Neural-network predictions for real and hypothetical materials (not simulated directly).

## CsTl2Cl3 (cesium thallium chloride) [I4/mmm, tetragonal]
ML-r²SCAN+rVV10 results
electron effective mass: 0.54 m_e

## La4PTe2S [P2/m, monoclinic]
ML-r²SCAN+rVV10 results
estimated energy band gap: 0.00 eV

## amorphous B51Hf49 oxynitride with 32% N
ML-r2SCAN results
remark: a learned potential made the glass
ε_s: 13.1

## Ca2Sc2GeO7(10-1) slab [P2_1, monoclinic], from the bulk band edges
ML-HSE06 results
E_vac − E_VBM: 7.01 eV

## Ba-Ca-Y compound BaCa2Y [P2_1/c, monoclinic]
ML-r²SCAN+rVV10 results
shear modulus: 8.9 GPa

## Sn3I4Br2(01-11) slab [P-3m1, trigonal]
ML-r²SCAN+rVV10 results
E_vac − E_VBM: 5.99 eV

## KCr3Ir2S8 [C2/m], (010) surface
ML-r2SCAN results
γ_surf: 0.89 J/m²

## LaY3Ag12P8S32(12-1) slab [Pm, monoclinic], from the bulk band edges
ML-r²SCAN+rVV10 results
E_vac − E_VBM: 5.93 eV